Every entry in this file is a machine-learned estimate of what the listed functional would return, not a calculated or measured result. Some random noise has been added.

The ML-r²SCAN number for the segregation energy (dopant energy at the best interface site minus that inside the semiconductor) of the Y2Zr2O7/Si3Ge(001) interface with one Cu atom in an interstitial position (remark: an idealized interface; a learned potential made the glass) is about -0.46 eV.
Evaluating the film-substrate work of separation (including relaxation, with the impurity remaining on the surface where it is more stable) for the TiN(001)/HfO2(101) (tetragonal zirconia type) interface after the addition of 4.5 atoms of S per square nanometre (remark: this method failed a lab check: a work of adhesion's change between two substrates) with ML-r²SCAN+rVV10 gives 0.6 J/m2.
With the ML-HSE functional, the binding energy (drop in energy from two distant neutral defects to one neutral pair) for the nearest-neighbour pair of an extra vanadium atom on the monolayer and Na at a site normally held by W in 1L WS2 works out to 3.3 eV.
Within the ML-r²SCAN approximation, the dopant segregation energy for Be at a site normally held by Si at the junction of Ta2B and Si(100) (remark: an idealized interface) takes the value -2.35 eV.
Property: interface segregation energy (lowest-energy interface site minus semiconductor bulk site); system: an extra Ti atom between lattice sites at the plane of contact between Pb and SiGe(110) (remark: an idealized interface); ML-r²SCAN value: about -1.8 eV.
In the case of Cr at an interstitial site at an interface site in the Yb/SiGe(110) stack (remark: an idealized interface), the bulk-to-interface segregation energy from ML-r²SCAN is about -1.43 eV.
For the work of separation (relaxed separated slabs minus the joined interface, per unit area, with the impurity on its preferred side) for AgMg(110)/Si-terminated 312 MAX-structured Ti3SiC2(0001) with Zr impurities at 1.2e15 cm⁻² between film and substrate (remark: not checked against measurements), the ML-r²SCAN value is about 2.42 J/m2.
